Estimated by a model fitted to DFT

B2 HoMg(100) on c-BN(110) by surrogate r2SCAN+rVV10 (remark: this method failed a lab check: work of separation) -> work per unit area to separate the interface into two free surfaces 2.3 J m-2
Al(001) on V-ended SrVO3(001) (cubic perovskite structure) by surrogate r2SCAN+rVV10 (remark: this method has passed no lab check, and failed one on pairs that react) -> reversible work per unit area to separate the interface into two free surfaces 1.6 J m-2